Ta<sub>2</sub>BBi (space group Cmcm) by ML-DFT-r2SCAN → ΔE<sub>f</sub> -0.29 eV/atom
interface of CdS with InAlAs (In fraction 0.6875) on a (001) GaAs substrate by ML-HSE06 + spin-orbit coupling (remark: this method failed a lab check) → conduction band discontinuity ΔE<sub>c</sub> (positive if higher in In<sub>0.6875</sub>Al<sub>0.3125</sub>As) 0.44 eV